Machine-learning estimates, not calculations

When cubic AcH2 (111) on top of face-centered cubic Th (110) is calculated with ML-r2SCAN+rVV10, the work of separation is 1.6 J m-2.

We ran ML-r2SCAN+rVV10 on orthorhombic Na3AgO2 (001) on top of cubic GaP (100) and found that its work of separation is 1.17 J m-2.

When rhombohedral NaInS2 (10-14) on top of cubic VFeSb (110) is calculated with ML-r2SCAN+rVV10, the work of separation is 1.31 J m-2.

We ran ML-r2SCAN+rVV10 on P63/mcm Hf5Si3(0001) on Pm-3m HoHg(111) and found that its work of separation is 2.9 J m-2.

When tetragonal InBi (001) on top of cubic BAs (110) is calculated with ML-r2SCAN+rVV10 (remark: this method failed a lab check: work of separation), the work of separation is 0.79 J m-2.

When tetragonal Ti4O5 (101) on top of body-centered cubic Ta (100) is calculated with ML-r2SCAN+rVV10, the work of separation is 3.65 J m-2.

When α-Ti3AlC2 (0001) on top of α-Tl (10-11) is calculated with ML-r2SCAN+rVV10, the work of separation is 2.32 J m-2.

We ran ML-r2SCAN+rVV10 on I4/mcm Ta2B(101) on P-3m1 CaI2(0001) (remark: this method failed a lab check: work of separation) and found that its work of separation is 0.44 J m-2.

When a Pt3Sn (111) coating on cubic perovskite-structured SrMoO3 (110) is calculated with ML-r2SCAN+rVV10 (remark: this method has passed no lab check, and failed one on pairs that react), the work of separation is 1.51 J m-2.

We ran ML-r2SCAN+rVV10 on hexagonal close-packed Lu (0001) on top of monoclinic TaSb2 (10-1) and found that its work of separation is 2.45 J m-2.

We ran ML-r2SCAN+rVV10 on monoclinic ScTaO4 (110) on top of α-CaF2 (111) and found that its work of separation is 0.92 J m-2.

We ran ML-r2SCAN+rVV10 on half-Heusler YNiSb (100) on top of cubic CdTe (110) and found that its work of separation is 1.04 J m-2.

When trigonal HfS2 (0001) on top of cubic GaP (110) is calculated with ML-r2SCAN+rVV10, the work of separation is 0.23 J m-2.

When cubic MgPd (110) on top of tetragonal Mo2N (001) is calculated with ML-r2SCAN+rVV10, the work of separation is 2.63 J m-2.

We ran ML-r2SCAN+rVV10 on tetragonal TiAl (110) on top of monoclinic Co2Al9 (011) and found that its work of separation is 3.06 J m-2.

We ran ML-r2SCAN+rVV10 on SiC (110) (F-43m) on top of SnSe (010) (Cmcm) and found that its work of separation is 1.32 J m-2.

When a Pd (001) coating on Co2Si-structured Ni2Si (101) is calculated with ML-r2SCAN+rVV10 (remark: this method has passed no lab check, and failed one on pairs that react), the work of separation is 4.15 J m-2.

When face-centered cubic Al (100) on top of tetragonal Zr5Te4 (110) is calculated with ML-r2SCAN+rVV10, the work of separation is 1.12 J m-2.

When an Y (0001) coating on rutile-structured SnO2 (100) is calculated with ML-r2SCAN+rVV10 (remark: this method failed a lab check: a work of adhesion's change between two substrates), the work of separation is 5.9 J m-2.

We ran ML-r2SCAN+rVV10 on orthorhombic FeB (001) on top of tetragonal Si3Ge (210) [diamond structure (310)] (remark: this method failed a lab check: work of separation) and found that its work of separation is 2.72 J m-2.

When orthorhombic RbO (011) on top of rhombohedral RbTbSe2 (10-14) is calculated with ML-r2SCAN+rVV10, the work of separation is 0.5 J m-2.

We ran ML-r2SCAN+rVV10 on I41md NbP(001) on Immm V3B4(110) and found that its work of separation is 4.6 J m-2.

When orthorhombic Cr3C2 (001) on top of orthorhombic PtGe (101) is calculated with ML-r2SCAN+rVV10, the work of separation is 3.42 J m-2.

When Cmmm Ta5B6(010) on Pm-3m ScPd3(100) is calculated with ML-r2SCAN+rVV10, the work of separation is 4.18 J m-2.